Surrogate-model predictions

Formula & Method & Remark & Work of separation [J/m²] \\
\hline
NbSb2(10-1)/SnO(001) & ML-predicted r²SCAN+rVV10 & this method failed a lab check: work of separation & 0.6 \\